ML-r2SCAN+U gives VNbO5 (Pnma, #62) (remark: without LO-TO splitting) a highest Γ-point phonon frequency of 1058 1/cm.
ML-DFT (r2SCAN) gives Al2Mg (P63/mmc, #194) (remark: without LO-TO splitting) a highest Γ-point phonon frequency of 361 1/cm.
ML-r2SCAN+rVV10 gives Sr4B4TeF18 (P-3m1) (remark: without LO-TO splitting) a highest Γ-point phonon frequency of 1183 1/cm.
ML-DFT (r2SCAN) gives WSb2O6 (C2/m) (remark: without LO-TO splitting) a highest Γ-point phonon frequency of 939 1/cm.
ML-DFT (r2SCAN) predicts that GaO3H3 (P212121, #19) (remark: without LO-TO splitting) has a highest Γ-point phonon frequency of 3490 1/cm.
ML-r2SCANh predicts that Zn3CaCs4F12 (P312, #149) (remark: without LO-TO splitting) has a highest Γ-point phonon frequency of 477 1/cm.
ML-DFT (r2SCAN) gives AgCu4Zn3Po3Te (P2/c, #13) (remark: without LO-TO splitting) a highest Γ-point phonon frequency of 205 1/cm.
ML-DFT (r2SCAN) gives Cr2P2O7 (chromium(II) diphosphate) (C2/c, #15) (remark: without LO-TO splitting) a highest Γ-point phonon frequency of 1211 1/cm.
ML-r2SCAN+rVV10 gives AuYBaS3 (Cmcm, #63) (remark: without LO-TO splitting) a highest Γ-point phonon frequency of 301 1/cm.
ML-DFT (r2SCAN) predicts that Na2ZnSnS4 (I-42m) (remark: without LO-TO splitting) has a highest Γ-point phonon frequency of 349 1/cm.
ML-DFT (r2SCAN) gives Ca5As2O2 (P63/mmc, #194) (remark: without LO-TO splitting) a highest Γ-point phonon frequency of 508 1/cm.
ML-DFT (r2SCAN) gives BaAl12Si4O27 (P-3) (remark: without LO-TO splitting) a highest Γ-point phonon frequency of 1008 1/cm.
ML-r2SCAN+rVV10 predicts that In16Na8Sb7Te16Br (C2, #5) (remark: without LO-TO splitting) has a highest Γ-point phonon frequency of 218 1/cm.
ML-r2SCAN+rVV10 predicts that CsBi2Br7 (P-1) (remark: without LO-TO splitting) has a highest Γ-point phonon frequency of 187 1/cm.
ML-DFT (r2SCAN) predicts that AgAlScSbS5 (P-1, #2) (remark: without LO-TO splitting) has a highest Γ-point phonon frequency of 433 1/cm.
ML-DFT (r2SCAN) predicts that NbGdSiN4 (Pnma, #62) (remark: without LO-TO splitting) has a highest Γ-point phonon frequency of 976 1/cm.
ML-DFT (r2SCAN) gives SnLaS2H (Pnma) (remark: without LO-TO splitting) a highest Γ-point phonon frequency of 1767 1/cm.
ML-DFT (r2SCAN) gives Nb3Si (Pm-3n) (remark: without LO-TO splitting) a highest Γ-point phonon frequency of 277 1/cm.
ML-DFT (r2SCAN) predicts that TaYBaO5 (P21/c, #14) (remark: without LO-TO splitting) has a highest Γ-point phonon frequency of 836 1/cm.
ML-DFT (r2SCAN) predicts that Al8Ho4Y3DyO24 (Pm, #6) (remark: without LO-TO splitting) has a highest Γ-point phonon frequency of 753 1/cm.
ML-DFT (r2SCAN) gives Zn2MgF6 (P42/mnm, #136) (remark: without LO-TO splitting) a highest Γ-point phonon frequency of 548 1/cm.
ML-r2SCANh gives Hf2Ba3O7 (I4/mmm, #139) (remark: without LO-TO splitting) a highest Γ-point phonon frequency of 672 1/cm.
ML-DFT (r2SCAN) gives C11H12O3 (P21) (remark: without LO-TO splitting) a highest Γ-point phonon frequency of 3181 1/cm.
ML-DFT (r2SCAN) predicts that PtTl3F7 (Cm, #8) (remark: without LO-TO splitting) has a highest Γ-point phonon frequency of 561 1/cm.
ML-r2SCAN+rVV10 gives Hg3Sc4Rb12Cl30 (I4/m, #87) (remark: without LO-TO splitting) a highest Γ-point phonon frequency of 354 1/cm.
ML-DFT (r2SCAN) gives Mg3CdTe4 (P-43m) (remark: without LO-TO splitting) a highest Γ-point phonon frequency of 264 1/cm.
ML-hybrid DFT (HSE06) gives Ba3HgTiWO9 (C2/m) (remark: without LO-TO splitting) a highest Γ-point phonon frequency of 855 1/cm.
ML-DFT (r2SCAN) predicts that CaSeO4 (calcium selenate) (Cmcm, #63) (remark: without LO-TO splitting) has a highest Γ-point phonon frequency of 941 1/cm.
ML-r2SCAN+rVV10 gives RbNa2SmI6 (R3) (remark: without LO-TO splitting) a highest Γ-point phonon frequency of 166 1/cm.
ML-DFT (r2SCAN) gives CuVCs3GeSe6 (P1, #1) (remark: without LO-TO splitting) a highest Γ-point phonon frequency of 352 1/cm.
ML-DFT (r2SCAN) predicts that Ir2InGa (F222) (remark: without LO-TO splitting) has a highest Γ-point phonon frequency of 255 1/cm.
ML-r2SCAN+rVV10 predicts that Mg(HHfO3)2·4H2O (C2/c) (remark: without LO-TO splitting) has a highest Γ-point phonon frequency of 3764 1/cm.